Learned estimates of DFT results for real and hypothetical materials.

Q: What does ML-DFT-r2SCAN give for amorphous Si58K27Y15 oxide (remark: a learned potential made the glass)?
A: The static dielectric constant is 7.01.

Task: estimate the ML-DFT-r2SCAN result for a-Se-La-Sb (33 at.% La and 7 at.% Sb, balance Se) (remark: a learned potential made the glass).
Answer: static dielectric constant 25.1

Q: What does ML-DFT-r2SCAN give for amorphous Zr57Al43 oxide (remark: a learned potential made the glass)?
A: The static dielectric constant is 17.4.

Q: What does ML-DFT-r2SCAN give for amorphous Pb69Ti21Si10 oxide (remark: a learned potential made the glass)?
A: The static dielectric constant is 20.4.